Estimated by a model fitted to DFT

anatase TiO₂, F hopping between interstitial positions, q=+1 / estimated r2SCAN / migration barrier: 1.57 eV
rutile GeO2 (P42/mnm), I on O's site next to interstitial Be / surrogate HSE06 / binding energy (positive if they attract) (I_O(+1) + Be_i(+2) + 2 e⁻ → I_O–Be_i(+1)): 0.01 eV
rutile SnO₂ (P4₂/mnm, no. 136), (Mg_Sn + S_O) complex / ML-estimated HSE06 / binding energy (positive if they attract) (Mg_Sn(0) + S_O(+2) → Mg_Sn–S_O(+2)): 3.92 eV
HfZrO₄ (Pc, no. 7), (Na_Zr + P_Zr) complex, ordered alloy / surrogate HSE06 (remark: shallow levels aren't counted) / transition level above valence band (+1/0): 0.79 eV
Mo, V_Mo-mediated C_Mo diffusion / surrogate r2SCAN / migration barrier: 1.57 eV
sapphire (Al₂O₃), (W_Al + Y_Al) complex / ML-HSE06 / binding energy (positive if they attract) (W_Al(-3) + Y_Al(0) → W_Al–Y_Al(-3)): 0.78 eV
HfO₂ (Pca2₁, no. 29), (La_Hf + Cuᵢ) complex / surrogate HSE06 (remark: shallow levels aren't counted) / transition level above valence band (-2/-4): 5.98 eV
wurtzite ZnO (P63mc), interstitial Be next to interstitial vanadium (V, which isn't a vacancy) / ML-estimated HSE06 / binding energy (positive if they attract) (between neutral defects): -0.06 eV
InP, (N_P + Na_In) complex / estimated HSE06 / binding energy (positive if they attract) (between neutral defects): 0.71 eV
tetragonal ZrO₂, Au hopping between interstitial positions, q=-1 / ML-predicted HSE06 / migration barrier: 1.3 eV
zinc-blende ZnSe (F-43m), Al on Zn's site next to Be on Zn's site / estimated HSE06 / binding energy (positive if they attract) (between neutral defects): 0.07 eV
MgO (Fm-3m), Ge on Mg's site next to Na on Mg's site / ML-predicted HSE06 / binding energy (positive if they attract) (between neutral defects): 4.26 eV